Estimates from a network trained on simulations for known or invented materials (not simulated directly)

When a-Si0.87La0.07Y0.06O1.36N0.38 is calculated with ML-r²SCAN (remark: a learned potential made the glass), the predicted electronic gap counting tail states is 3.58 eV. We ran an ML model of a learned potential on amorphous Al59La34Sb7 oxide and found that its density ρ is 4.41 g/cm³. We ran ML-r²SCAN on anti-PbCl2-type Cs2Se(0 1 0) surface and found that its ionization potential (IP) is 2.95 eV. We ran ML-r2SCAN+rVV10 on a Ru(10-10)/TaON(100) junction, lattice match 2 (remark: this method failed a lab check) and found that its work of separation W_sep is 2.27 J/m^2. When the (210) surface of Rb2WS4 in Pnma is calculated with ML-r2SCAN+rVV10, the specific surface energy is 0.26 J/m^2. When a Ni3Sn4(001)/SrCN2(01-12) junction is calculated with ML-r2SCAN+rVV10 (remark: this method failed a lab check), the work of separation W_sep is 0.65 J/m^2. When MgTiAs2O6 in P3m1 is calculated with ML-r²SCAN, the total (electronic + ionic) dielectric constant is 16.5. When orthorhombic Hg2MgTe3 in Cmc2_1 is calculated with ML-r2SCAN+rVV10, the electron effective mass is 0.078 m0. When triclinic Hg5Zn3Mg6NaK9Te14 in P-1 is calculated with ML-HSE06, the predicted VBM–CBM gap is 1.83 eV. When a H vacancy in α-Hf(HPO4)2·H2O is calculated with ML-HSE06 (remark: further charges may be stable), the acceptor ionization energy (0/1−) is 1.66 eV. When the HfSiS/single-layer GeS junction is calculated with ML-r2SCAN+rVV10 with HSE06 band edges (remark: this method failed a lab check), the Schottky barrier height for electrons is 1.54 eV. We ran ML-r²SCAN on amorphous Al79Ta13W8 alloy (remark: a learned potential made the glass) and found that its density ρ is 6.29 g/cm³.